Estimated by a model fitted to DFT

When Mo_Be + V_Be complex, q = +2 in wurtzite BeO is calculated with estimated r2SCAN, the migration enthalpy is 2.89 eV.

We ran ML-estimated HSE06 on B on Hf's site next to La on Hf's site in monoclinic HfO2 and found that its pair binding energy (B_Hf(0) + La_Hf(-1) → B_Hf–La_Hf(-1)) is 1.27 eV.

We ran surrogate HSE06 on a C atom at an interstitial site beside Be at a Ti site in rutile TiO2 (remark: shallow levels aren't counted) and found that its +4/+2 level, VBM-referenced is 0.51 eV.

We ran ML-predicted HSE06 on Ge in place of one Zn atom next to a N interstitial in wurtzite ZnO and found that its charge-conserving binding energy for Ge_Zn(+2) + N_i(-1) → Ge_Zn–N_i(+1) is 1.64 eV.

We ran ML-predicted HSE06 on a N_i interstitial beside P replacing an Al atom in rhombohedral LaAlO3 (R-3c) and found that its binding energy when E_F lies at the valence band's top is -0.54 eV.

We ran estimated HSE06 on a complex of Zn at a C site and a N atom at an interstitial site in 3C-SiC (F-43m) (remark: shallow levels aren't counted) and found that its ε(+3/+2) referenced to the valence band edge is 0.1 eV.

We ran ML-r2SCAN on Mn(i), q = +3 in AlN (P63mc) (wurtzite) and found that its migration barrier is 2.02 eV.

When the first-neighbour pair formed by a single C atom replacing O and Na at an interstitial site in monoclinic Ga2O3 is calculated with ML-predicted HSE06, the neutral binding energy is 0.74 eV.

When the C-on-Hf substitution immediately neighbouring the Cd-on-Zr substitution in HfZrO4 (Pc) (an ordered alloy) is calculated with ML-estimated HSE06, the binding energy (positive if they attract) (Fermi level at mid-gap) is 0.7 eV.

We ran surrogate HSE06 on a complex of a C_O substitution and a cobalt interstitial in hafnon, HfSiO4 and found that its binding energy when E_F lies at mid-gap is 2.48 eV.

We ran ML-predicted HSE06 on the Lu_Zr substitutional defect paired with substitutional Ca on the Zr site at nearest-neighbour distance in monoclinic ZrO2 (P21/c) and found that its neutral-state association energy is 0.79 eV.

We ran ML-estimated r2SCAN on interstitial F in NiSi2 (fluorite-type) and found that its migration enthalpy is 0.68 eV.

We ran estimated r2SCAN on Pt interstitial, q = +1 in BN (zinc-blende) and found that its rate-limiting migration barrier is 1.58 eV.

We ran ML-predicted r2SCAN on Ge migration by the vacancy mechanism in Rh (Fm-3m) (fcc, on Rh's site, paired with a vacancy of Rh) and found that its kinetic barrier to long-range diffusion is 1.58 eV.

We ran ML-estimated HSE06 on interstitial In atoms, q = +3 in Cu2O (cuprite) and found that its migration energy is 0.53 eV.

When Re at a site normally held by Sn immediately neighbouring F occupying one O site in cassiterite (SnO2) is calculated with ML-HSE06 (remark: shallow levels aren't counted), the E_C − ε(+3/+2) is 0.96 eV.

We ran ML-predicted HSE06 on the nearest-neighbour configuration of the Te_O substitutional defect and a vacancy on the O sublattice in α-quartz SiO2 and found that its defect-pair binding energy for Te_O(-1) + v_O(0) → Te_O–v_O(-1) is 1.49 eV.

When the In-on-Si substitution in the first coordination shell of Na on the Si sublattice in beta-Si3N4 (P63/m) is calculated with estimated HSE06 (remark: shallow levels aren't counted), the (+1/0) level measured from the valence band maximum is 0.32 eV.

When Cd on La's site next to Sr on La's site in hexagonal La2O3 is calculated with ML-estimated HSE06, the binding energy for all-neutral constituents is 0.63 eV.

When an Al_Si substitution next to a Pd atom occupying a Si site in silicon is calculated with estimated HSE06, the binding energy (attraction positive) for Al_Si(-1) + Pd_Si(+2) → Al_Si–Pd_Si(+1) is 1.25 eV.

We ran ML-estimated HSE06 on interstitial W [0] in orthorhombic Si2N2O and found that its long-range migration barrier is 1.01 eV.

When Ga in place of one Zn atom next to K on the Ga site in InGaZnO4 (P2/m) (an ordered alloy) is calculated with surrogate HSE06, the binding energy (positive if they attract) (Ga_Zn(+1) + K_Ga(+1) → Ga_Zn–K_Ga(+2)) is -0.08 eV.

We ran ML-r2SCAN on H hopping via vacancies in C (Fd-3m) (diamond-cubic, on C's site, paired with a vacancy of C, charge -1) and found that its hopping barrier for long-range diffusion is 4.07 eV.

We ran estimated HSE06 on the As_In-Zr_In pair in bixbyite In2O3 (Ia-3) (remark: shallow levels aren't counted) and found that its ε(+3/+1) referenced to the valence band edge is 1.94 eV.

When C on O's site next to a vacancy of Al in sapphire (Al2O3) is calculated with estimated HSE06 (remark: shallow levels aren't counted), the +1/-1 thermodynamic level (from VBM) is 3.09 eV.

We ran ML-HSE06 on Ga on Ge's site next to Zr on Ge's site in rutile GeO2 and found that its binding energy when E_F lies at the conduction band's bottom is 0.04 eV.

We ran estimated HSE06 on a nearest-neighbor pair of a N_i interstitial and a niobium atom occupying a gallium site in wurtzite GaN and found that its binding energy with the Fermi level at the conduction band's bottom is 1.52 eV.

We ran surrogate HSE06 on Ti substituting for Y next to N at a site normally held by O in cubic Y2O3 (Ia-3) and found that its binding energy of the neutral pair is 2.32 eV.

When C-site Lu with an adjacent C vacancy in rock-salt TiC is calculated with ML-predicted r2SCAN, the activation energy for migration is 5.34 eV.

We ran ML-predicted HSE06 on Mg replacing a Ti atom next to Y on the Sr site in tetragonal SrTiO3 (remark: shallow levels aren't counted) and found that its +1/-1 charge-state transition energy above the VBM is 0.72 eV.

When Sn substituting for Mg directly beside interstitial Li in B1 MgO is calculated with estimated HSE06 (remark: shallow levels aren't counted), the position of the +3/+1 level above the VBM is 4.04 eV.

When Sr on In's site next to Zn on In's site in CuAu-I ordered InGaAs2 (P-4m2) (an ordered alloy) is calculated with estimated HSE06 (remark: shallow levels aren't counted), the (-1/-2) level measured from the valence band maximum is 0.21 eV.